crystal, symmetry, case, method, migration energy barrier [eV]
cubic cadmium(II) telluride, "F-43m, No. 216", "Te_{i} migration, path: the easiest", ML-r2SCAN+rVV10 on a learned potential's paths, 0.10